Estimated by a model fitted to DFT

At the ML-predicted HSE level, the (Cr$_\text{i}$ + F$_\text{i}$) complex in 4H-silicon carbide (remark: shallow levels aren't counted) shows a donor level (0/+1) above E$_{v}$ of 1.56 eV. According to surrogate HSE, the (Be$_\text{Ga}$ + C$_\text{i}$) complex in zinc-blende gallium arsenide (F$\bar{4}$3m) has a binding energy (E$_{F}$ at the VBM, > 0 is attractive) of 1.38 eV. According to ML-HSE, the (Ba$_\text{Hf}$ + Li$_\text{Hf}$) complex in m-hafnium oxide has a binding energy (Ba$_\text{Hf}^{-2}$ + Li$_\text{Hf}^{-1}$ ⇌ (Ba$_\text{Hf}$–Li$_\text{Hf}$)$^{-3}$, > 0 is attractive) of 1.66 eV. According to ML-estimated HSE, vacancy-mediated Si diffusion on the Zn sublattice in zinc-blende ZnTe (q = -2) has a migration barrier of 1.63 eV. At the ML-r²SCAN level, migration of the Ru interstitial in zinc-blende aluminum arsenide (q = +2) shows a migration barrier of 1.47 eV. At the surrogate HSE level, the (Sc$_\text{Si}$ + F$_\text{i}$) complex in alpha-quartz silica (P3$_{2}$21) (remark: shallow levels aren't counted) shows an acceptor level (−1/0) above E$_{v}$ of 2.11 eV. At the ML-estimated HSE level, B on Zr's site next to Hf on Zr's site in monoclinic ZrO2 (P21/c) (remark: shallow levels aren't counted) shows a donor level (0/+1) below E$_{c}$ of 4.52 eV. According to surrogate r²SCAN, migration of the Ti interstitial in bixbyite indium oxide (q = +2) has a migration barrier of 1.67 eV. According to estimated HSE, Mg on In's site next to Si on O's site in InGaZnO4 (P2/m) (an ordered alloy) has a binding energy (Mg$_\text{In}^{-1}$ + Si$_\text{O}^{0}$ ⇌ (Mg$_\text{In}$–Si$_\text{O}$)$^{-1}$, > 0 is attractive) of 0.04 eV. According to ML-HSE, the (Lu$_\text{Mo}$ + Li$_\text{i}$) complex in 2H-molybdenum disulfide (P6$_{3}$/mmc) has a binding energy (neutral defects, > 0 is attractive) of 1.84 eV. According to ML-HSE, a defect pair of a vacant O site and vanadium at an interstitial site in hexagonal lanthanum oxide (P$\bar{3}$m1) has a binding energy (Va$_\text{O}^{+2}$ + vanadium$_\text{i}^{+4}$ ⇌ (Va$_\text{O}$–vanadium$_\text{i}$)$^{+6}$, > 0 is attractive) of -0.76 eV. According to ML-predicted HSE, interstitial Li next to interstitial Na in C (Fd-3m) has a binding energy (neutral defects, > 0 is attractive) of 2.96 eV. At the ML-HSE level, a defect pair of O at an interstitial site and vanadium at an interstitial site in wurtzite gallium nitride (P6$_{3}$mc) (remark: shallow levels aren't counted) shows an acceptor level (−1/0) above E$_{v}$ of 2.95 eV. According to estimated HSE, the (Ge$_\text{B}$ + O$_\text{N}$) complex in BN (boron nitride) (F$\bar{4}$3m) (remark: shallow levels aren't counted) has a donor level (0/+1) above E$_{v}$ of 3.29 eV. According to estimated HSE, Sn on Al's site next to interstitial H in wurtzite AlN (P63mc) has a binding energy (neutral defects, > 0 is attractive) of 3.39 eV. At the surrogate HSE level, the (Cd$_\text{Sn}$ + Va$_\text{O}$) complex in alpha-tin monoxide (P4/nmm) shows a binding energy (Cd$_\text{Sn}^{0}$ + Va$_\text{O}^{0}$ ⇌ (Cd$_\text{Sn}$–Va$_\text{O}$)$^{0}$, > 0 is attractive) of 0.92 eV.